However they are worded, all statements below give machine-learned estimates of the named method's results, not calculations or measurements. Some random noise has been added.

With exchange and correlation described by ML-predicted hybrid DFT (HSE06), the E_b (neutral defects, positive = bound) for Br on O's site next to interstitial Ni in MgO (Fm-3m) is 0.5 eV.
The ML-predicted hybrid DFT (HSE06) data give the binding energy Eb (> 0 is attractive) for neutral pair from neutral constituents for Se on Si's site next to interstitial N in diamond cubic Si (Fd-3m) as about 1.5 eV.
For the interstitial-to-cluster binding energy of the Ag interstitial held at a single B2V defect in diamond-cubic Ge (Fd$\bar{3}$m, cubic) (remark: all defects neutral), ML-predicted hybrid DFT (HSE06) yields 3.8 eV.
If ML-predicted DFT (r2SCAN) is used for substitutional Bi on the Si site at the boundary between silicon(100) and a film of a-Sn$_{0.6}$Zn$_{0.4}$O$_{1.6}$ (remark: an idealized interface; a learned potential made the glass), the resulting best-site segregation energy (interface minus semiconductor interior) is about -1.9 eV.
The predicted work of adhesion (energy per area to part the interface into relaxed surfaces, leaving the impurity where the energy is lower) for the interface between palladium(111) and tantalum pentoxide (100) containing an amount of Cl equivalent to 1/2 ML (remark: this method failed a lab check: a work of adhesion's change between two substrates), using ML-predicted r²SCAN+rVV10, is about 0.4 J/m2.
Turning to the Bi_Zn–Ta_Zn center in cubic ZnS, the ML-predicted hybrid DFT (HSE06) E_bind (> 0 is attractive) for neutral pair from neutral constituents amounts to 1.48 eV.
Using ML-predicted hybrid DFT (HSE06), we find that the binding energy (positive if they attract) (between neutral defects) for the Na-Al pair (Na_{i}–Al_{i}) in zinc-blende aluminium arsenide is about 0.5 eV.
With the ML-predicted r²SCAN+rVV10 functional, the relaxed adhesion energy (work per area to split the interface, minimized over which surface keeps the impurity) for the silver(111)/vanadium nitride (001) interface with O at a dose of 1.3e15 cm^-2 (remark: this method has passed no lab check, and failed one on pairs that react) works out to 1.4 J/m2.
In this work, the work of separation (relaxed separated slabs minus the joined interface, per unit area, with the impurity on its preferred side) for a layer of niobium(110) on a substrate of tantalum hemicarbide (0001) with Cl at an areal density of 12.0 nm^-2 sandwiched between them (remark: not checked against measurements) at the ML-predicted DFT (r2SCAN) level is about 1.1 J/m2.
Density functional theory with ML-predicted hybrid DFT (HSE06) puts the binding energy E_b (energy released on pairing) for neutral defects for a substitutional Cl impurity neighboring a substitutional Hf impurity in silicon (Si) at 2.4 eV.
With exchange and correlation described by ML-predicted hybrid DFT (HSE06), the trap binding energy (last interstitial only, all species neutral, positive if trapped) for the defect in Si made by adding interstitial F to the vacancy-centred Bi2V cluster is about 2.5 eV.
Method: ML-predicted hybrid DFT (HSE06); property: binding energy (positive if they attract) (between neutral defects); structure: the vacancy-Co pair (Va_{Ge}–Co_{Ge}) in zinc-blende SiGe (an ordered alloy); value: about -0.1 eV.
[ML-predicted hybrid DFT (HSE06)] The pairing energy for neutral defects (positive = bound) for Au incorporated on the Ge sublattice paired with Sn incorporated on the Ge sublattice (Au_Ge–Sn_Ge) in zinc-blende SiGe (ordered alloy) is -0.2 eV.
Property: binding energy of the added interstitial; system: the vanadium interstitial added to a vacancy decorated with four Mg on adjacent substitutional sites in germanium (remark: all defects neutral); ML-predicted hybrid DFT (HSE06) value: about 2.8 eV.
For reference, the ML-predicted DFT (r2SCAN) relaxed separation work (lower of the values for leaving the impurity on the film or on the substrate) for rhodium(001) bonded to bixbyite-type indium oxide (110) with 9.6 Cl atoms per square nanometre in between (remark: not checked against measurements) is 0.29 J/m2.
